{"formula": "AlVO4 (aluminum vanadate)", "sg": "I41/a, no. 88", "case": "(001) facet, from the bulk band edges", "xc": "ML-r²SCAN", "ionization energy [eV]": 8.12}
{"formula": "H1 K2 Sb1", "sg": "I4mm, no. 107", "xc": "ML-r²SCAN+rVV10", "energy of formation [eV/atom]": -0.45}
{"formula": "interface between Sc2Sb and Si(111), with segregated Ge", "xc": "ML-r²SCAN", "interface energy [J/m²]": 0.10}
{"formula": "a-Y29.1Ti9Ta2.9O38.9N20", "xc": "ML-r²SCAN+rVV10", "remark": "a learned potential made the glass", "Young's modulus [GPa]": 117}
{"formula": "Mg3 Mo7 O24", "sg": "Pc, no. 7", "case": "for T = 300 K", "xc": "ML-r²SCAN+U", "isotopically pure lattice thermal conductivity [W/(m K)]": 1.13}
{"formula": "B4 Cr1 V3", "sg": "Pmm2, no. 25", "xc": "ML-r²SCAN", "bulk modulus [GPa]": 291}
{"formula": "Ga2 N4 Sn1 Zn1", "sg": "I-42m, no. 121", "xc": "ML-r²SCAN", "mean linear thermal expansion at 300 K [ppm/K]": 4.3}
{"formula": "Rh2MnAl", "sg": "Fm-3m", "case": "Rh and Mn on each other's sites, charge: 0", "xc": "ML-r²SCAN", "energy to exchange two nearby atoms [eV]": 0.98}
{"formula": "H3 Os1 Y3", "sg": "P21/m, no. 11", "xc": "ML-r²SCAN+rVV10", "bulk modulus [GPa]": 77}
{"formula": "α-Al(110) contact on loellingite FeAs2(101)", "xc": "ML-r²SCAN+rVV10 with HSE06 band edges", "remark": "this method failed a lab check", "electron barrier [eV]": 0.72}
{"formula": "Au2 Ni1 Te3", "sg": "P4/nmm, no. 129", "case": "neutral missing nickel atom, Ni-rich conditions", "xc": "ML-r²SCAN", "defect formation energy [eV]": 0.66}
{"formula": "As1 Ir1 Ni6", "sg": "Fm-3m, no. 225", "xc": "ML-r²SCAN", "bulk modulus [GPa]": 223}